Predictions of a model fitted to DFT:

Calculations on a (100)-oriented tetragonal Ca₃HgTi₄O₁₂ surface (P4₂mc, #105) with ML-r2SCAN+rVV10 yield an ionization energy of 6.2 eV. With ML-r2SCAN, we obtain for a (111)-oriented monoclinic La₂CuTaO₆ surface (P2₁, #4) an ionization energy of 4.5 eV. Calculations on a (100)-oriented monoclinic KTi₂Ga₄Cu₃O₁₂ surface (P2₁, #4) with ML-r2SCAN yield an ionization energy of 3.9 eV. Calculations on a (10-1)-oriented monoclinic Cu₂SiS₂ surface (Pc, #7) with ML-r2SCAN+rVV10 yield an ionization energy of 5.0 eV. Calculations on a (011)-oriented orthorhombic Fr₃VO₄ surface (Pnma, #62) with ML-r2SCAN+rVV10 yield an ionization energy of 4.0 eV. With ML-r2SCAN, we obtain for the (010) surface of LuCuB5O10 (Ibam) an ionization energy of 7.0 eV. With ML-r2SCAN+rVV10, we obtain for a (010)-oriented triclinic ZnSnHg₃S₆ surface (P-1, #2) an ionization energy of 6.2 eV. Calculations on a (013)-oriented orthorhombic CsTl₂TaO₄ surface (Imm2, #44) with ML-r2SCAN yield an ionization energy of 4.9 eV. Calculations on the (112) surface of LiMgBeInTe4 (I-4) with ML-r2SCAN yield an ionization energy of 5.6 eV. Calculations on a (100)-oriented orthorhombic Ta₂VO₇ surface (Pnma, #62) with ML-r2SCAN+U+rVV10 yield an ionization energy of 6.4 eV. Calculations on a (100)-oriented monoclinic EuSc₄Si₅O₁₇ surface (P2₁/m, #11) with ML-r2SCAN yield an ionization energy of 2.8 eV. With ML-r2SCAN+rVV10, we obtain for a (0001)-oriented rhombohedral Sr₃Bi₂Te₆ surface (R-3m, #166) an ionization energy of 5.9 eV. Calculations on a (0001)-oriented trigonal CaGa₂Te₄ surface (P-3m1, #164) with ML-r2SCAN+rVV10 yield an ionization energy of 4.9 eV. With ML-r2SCAN, we obtain for a (010)-oriented triclinic Th₃Cu₂Ge₂PbO₁₃ surface (P1, #1) an ionization energy of 5.8 eV. Calculations on a (100)-oriented cubic Y₃BiO₆ surface (Ia-3, #206) with ML-r2SCAN yield an ionization energy of 4.3 eV. With ML-r2SCAN, we obtain for a (010)-oriented orthorhombic C₄H₈Cl₄O₂Te surface (Cmcm, #63) an ionization energy of 6.5 eV.